Estimates, from a fitted model

# ML-estimated longitudinal sound velocity [km/sec]; ML-estimated melting point [kelvins]; ML-estimated Debye temperature θ_D [kelvin]
Ta$_{3}$GeSe$_{6}$: 3.76 1609 230
molybdenum monocarbide (MoC): 8.7 2913 760
iron(III) sulfide (Fe$_{2}$S$_{3}$): 5.1 1193 380
Ca$_{2}$As$_{2}$S$_{4}$O$_{17}$: 4.68 835 350
Ti4.9Hf0.1Si3: 7.7 2375 570
Eu$_{2}$Si$_{0.39}$Lu$_{0.594}$Pr$_{0.006}$Bi$_{0.01}$ [Fm$\bar{3}$m]: 2.50 1104 140
calcium chromium ruthenium antimonide CaCrRuSb$_{2}$: 4.34 1375 240
Tb$_{4}$Cu$_{2}$H$_{2}$CO$_{11}$: 5.5 1575 390
W2N: 5.6 2592 410
Ca$_{2.9}$Mg$_{0.1}$Al$_{0.08}$Fe$_{1.92}$Si$_{3}$O$_{12}$: 8.4 1791 720
Fe$_{0.97}$Ru$_{0.03}$ intermetallic: 5.8 1679 460
Ba$_{0.92}$Ni$_{4}$Sb$_{8.3}$Sn$_{3.7}$: 4.20 1087 260
Pd$_{0.4}$Pt$_{0.6}$ intermetallic [Fm$\bar{3}$m]: 4.23 1858 260
Cd$_{0.06}$Zn$_{1.94}$Ge$_{0.39}$Sn$_{0.6}$Bi$_{0.01}$: 3.99 672 260
Mo5P0.2B2.8 [I4/mcm]: 7.2 2551 560
SrCu$_{0.99}$SbAu$_{0.01}$ [P6$_{3}$/mmc]: 4.22 1320 280
indium aluminum oxide In$_{1.92}$Al$_{0.08}$O$_{3}$: 6.0 2018 430
Ti$_{2}$AlC$_{0.7}$N$_{0.3}$: 8.7 2265 700
Ge3S: 3.91 836 260
strontium orthogermanate (Sr$_{2}$GeO$_{4}$): 5.4 2056 400
cerium iron chloride CeFeCl: 3.93 1305 230
Nb$_{6}$Pd$_{7}$ intermetallic: 5.2 1773 300
F$_{2}$: 2.49 78.0 160
MnTe$_{3}$Sn: 2.85 925 160
Ga$_{0.05}$Al$_{0.95}$Sb$_{0.59}$P$_{0.41}$: 5.5 1417 350
Mg$_{2}$V$_{1.53}$As$_{0.47}$O$_{7}$: 7.0 1409 550
Zr3SiC2: 7.5 2744 600
Ba$_{2}$Sn$_{6}$HgSbN$_{9}$: 5.1 1413 340
BaMgSi2As4: 4.51 1420 270
Rb4CaSeO6: 3.97 1176 260
K$_{2}$SrSiO$_{4}$: 5.3 1623 380
H$_{6}$O$_{12}$Zn$_{5}$Zr$_{2}$: 5.6 1253 400